formula, symmetry, functional, atomisation energy per atom including spin-orbit effects [eV atom⁻¹]
SrCaPdPt, Amm2, ML-DFT-r2SCAN, 4.00
orthorhombic YMnP2Al4, "Amm2, orthorhombic", ML-DFT-r2SCAN, 4.15
Ca2Pt2Cu, C2/c, ML-DFT-r2SCAN, 4.46
tetragonal Y2Cd7BiRh2Pb2, "I4/mmm, tetragonal", ML-DFT-r2SCAN, 2.58
AgBTe2, I-42d, ML-r²SCAN+rVV10, 3.29
monoclinic ordered YIr2Ga1.5Al0.5, "Cm, monoclinic", ML-DFT-r2SCAN, 5.37
triclinic C4H4CuBrP2S, "P-1, triclinic", ML-r²SCAN+rVV10, 4.41
triclinic C19H15O2P, "P-1, triclinic", ML-DFT-r2SCAN, 5.18
tetragonal Ta9NbSeO3, "P4mm, tetragonal", ML-r²SCAN+rVV10, 7.36
monoclinic Sr-Pt-Ag-Bi compound SrPtAgBi2, "P2_1/m, monoclinic", ML-r²SCAN+rVV10, 3.44
tetragonal Ca5Si2Ir2Au, "P4/mmm, tetragonal", ML-DFT-r2SCAN, 4.32
K3PbBi2, Ibam, ML-r²SCAN+rVV10, 1.90